Surrogate-model predictions

ML-r2SCAN+rVV10 run on In(101) in contact with ReB₂(101̄0) (remark: this method has passed no lab check, and failed one on pairs that react) finished: interfacial cleavage energy = 2.52 J/m²
ML-r2SCAN+rVV10 run on Fd3̄m LaPt₂(111)/P6/mmm NbAu₂(101̄0) finished: work of separation (WoS) = 3.82 J/m²
ML-r2SCAN+rVV10 run on P63/mmc Ti2InN(0001) on Pm-3m MgAg(111) finished: work of separation (WoS) = 3 J/m²
ML-r2SCAN+rVV10 run on P63/mmc CuS(0001) on C2/m Y2Si2O7(110) (remark: this method failed a lab check: work of separation) finished: work of separation (WoS) = 0.68 J/m²
ML-r2SCAN+rVV10 run on P6/mmm YGa₂(0001)/P6₃/mmc Ti(101̄0) finished: work of separation (WoS) = 3.31 J/m²
ML-r2SCAN+rVV10 run on Fm-3m Cu(110) on Fd-3m Bi2Ru2O7(100) finished: work of separation (WoS) = 1.99 J/m²
ML-r2SCAN+rVV10 run on Im-3m V(110) on P63/mmc Re(10-11) finished: work of separation (WoS) = 6.32 J/m²
ML-r2SCAN+rVV10 run on P63mc CdS(0001)A on F-43m ZnTe(111)A finished: work of separation (WoS) = 0.7 J/m²
ML-r2SCAN+rVV10 run on Fm3̄m Ag(111)/Pm3̄m PrB₆(111) finished: work of separation (WoS) = 1.55 J/m²
ML-r2SCAN+rVV10 run on Fm3̄m BaO(100)/Fm3̄m Rb₂PtCl₆(110) finished: work of separation (WoS) = 0.27 J/m²
ML-r2SCAN+rVV10 run on Pm3̄m K₃OI(100)/Cmc2₁ Ca₃Ti₂O₇(100) finished: work of separation (WoS) = 1.13 J/m²
ML-r2SCAN+rVV10 run on I-42d CuInSe2(101) on C2/m BiSe2(100) finished: work of separation (WoS) = 0.61 J/m²